This document contains no calculations or measurements, only machine-learned estimates of what each named method would give. Some random noise has been added.

The entry for an As atom occupying a Si lattice site next to the F interstitial in zinc blende SiGe (ordered alloy structure) records the surrogate HSE06 binding energy (> 0 is attractive) for neutral pair from neutral constituents as about 1.6 eV.
For the binding energy of the complex (isolated defects minus complex) for neutral defects of Mn incorporated on the Si sublattice complexed with interstitial Cu in zinc-blende Si0.5Ge0.5 (an ordered alloy), surrogate HSE06 yields 2.1 eV.
If surrogate HSE06 is used for a vacancy whose nearest neighbours include one Al and one S in diamond cubic Si (Fd-3m) (remark: all defects neutral), the resulting total binding energy is about 3.7 eV.
Within the surrogate HSE06 approximation, the interstitial binding energy (relative to the existing neutral cluster and a distant neutral interstitial, positive if bound) for a single Sc interstitial held at the Mg2V complex in Si takes the value 2.7 eV.
Property: complex binding energy (> 0 is attractive) for neutral defects; system: a zinc interstitial complexed with a substitutional tin impurity in Ge (germanium); surrogate HSE06 value: 0.30 eV.
The surrogate HSE06 number for the pairing energy (> 0 is attractive) for neutral defects of the tungsten interstitial complexed with a substitutional iron impurity in silicon (Si) is about 2.1 eV.
